A fitted model's guesses for possibly hypothetical materials

## LiGdMgGaN₃ (space group No. 157), absolute temperature 300 K
ML-r2SCAN meta-GGA results
thermal diffusivity α (lattice only): 4.2 mm²/s